Machine-learning estimates for materials that may not exist (not first-principles results).

Calculations on a S antisite on the N site (S_N) in Nd4N2S3 [C2/c] with ML-hybrid DFT (HSE06) (remark: further charges may be stable; 4f levels left out) yield a transition level above valence band (+1/0) of 2.40 eV. Calculations on the C15H20O2 (22-1) surface [Cc] with ML-r2SCAN+rVV10 yield an ionization energy of 5.18 eV. With ML-DFT (r2SCAN), we obtain for NbVTe2As2 [P4mm] a bulk modulus of 53 GPa. With ML-r2SCAN+rVV10, we obtain for Y4AuTe3 [Pm-3m] a predicted band gap of 0.00 eV. With ML-r2SCAN+rVV10 with HSE06 band edges, we obtain for AlN(10−10) covered by Au(001) an electron barrier of 3.43 eV. With ML-RPBE, we obtain for the La2Rh3Al5 (101) surface [Ibam] an adsorption energy of OH by RPBE of -1.36 eV. With ML-HSE06 + SOC, we obtain for an In0.4375Ga0.5625As0.9375Sb0.0625/InxAl1−xP (x = 0.375) heterostructure on InP(001) (remark: this method failed a lab check) a hole barrier from the first layer into the second of 0.62 eV. Calculations on the AlSeBr (11-20) surface [P6_3mc] with ML-r2SCAN+rVV10 yield a surface energy of 0.41 J/m2. Calculations on R-3 ScCl3(0001) on P63mc GaN(10-10) with ML-r2SCAN+rVV10 (remark: this method failed a lab check) yield a work of separation of 0.30 J/m². Calculations on Mo on Ca's site in CaMo2O7 [P21] with ML-r2SCAN with HSE06 band edges (remark: further charges may be stable) yield a transition level above valence band (0/-1) of 4.66 eV. With ML-r2SCAN+rVV10, we obtain for Cr in dilute solid solution in bismuth-II a heat of solution from its element of 1.31 eV. Calculations on substitutional Cr on the Y site (Cr_Y) in YZnPO [R-3m] (in the growth regime where the defect forms most readily) with ML-r2SCAN with HSE06 band edges (remark: further charges may be stable) yield a formation energy with Fermi level in mid gap of 1.35 eV. Calculations on melt-quenched amorphous Si12Sb18Te44Se26 (at.%) with ML-r2SCAN+rVV10 (remark: a learned potential made the glass) yield a formation energy of -0.10 eV/atom. With ML-r2SCAN+rVV10 with HSE06 band edges, we obtain for TiS2/1L-SnSe (remark: this method failed a lab check) an electron barrier of 1.56 eV. With ML-r2SCAN with HSE06 band edges, we obtain for a vacant Tc site (Va_Tc) in NaSr2TcO6 [P2_1/c] (remark: further charges may be stable) a transition level above valence band (0/-1) of 2.13 eV. Calculations on Y3NiPt4PbBi3 [I222] with ML-DFT (r2SCAN) yield a predicted band gap of 0.00 eV.